1. interface between In(101) and olivine-structured BeAl2O4(101): ML-r2SCAN+rVV10 with HSE06 band edges electron injection barrier 4.21 eV
2. Li4AlNbO6 (space group C2, no. 5): ML-r²SCAN electron effective mass m* 2.14 m_0
3. Ce3Ti2S6 (space group I4/mmm), (103) surface: ML-r²SCAN work function φ 3.41 eV
4. AcY2Al6B7O24 (space group R32, no. 155): ML-HSE high-frequency relative permittivity 3.05
5. Th2MgN2O2 (space group C2/m, no. 12): ML-r²SCAN electron effective mass m* 0.81 m_0
6. (0001) Ti4Mn4Fe3CuSn4 surface (space group R-3m, no. 166): ML-r²SCAN work function φ 3.96 eV
7. crystalline Ta3RuN4 on amorphous HfSiO4 with 7 O/nm² between them: ML-r²SCAN (remark: a learned potential made the glass; this method failed a lab check) effective work function 5.73 eV
8. Mo7N8 (space group P2/m, no. 10), neutral Mo-site vacancy, Mo-rich: ML-r²SCAN formation energy E_f 1.87 eV
9. glassy Zr–Hf–Ge–O (24 at.% Zr, 5 at.% Hf, 4.3 at.% Ge and 66.7 at.% O): ML-r2SCAN+rVV10 (remark: a learned potential made the glass) modulus of elasticity 133 GPa
10. V3C (space group Cmcm), (021) surface: ML-r²SCAN work function φ 4.03 eV
11. Sr2Mg3CdSnS8 (space group P3, no. 143), H in an interstitial position: ML-r2SCAN+rVV10 with HSE06 band edges (remark: further charges may be stable) E(0/+1) - E_VBM 2.19 eV
12. Yb4SrO(NdO3)3 (space group Cm, no. 8): ML-r²SCAN (remark: 4f levels left out) predicted VBM–CBM gap 0.00 eV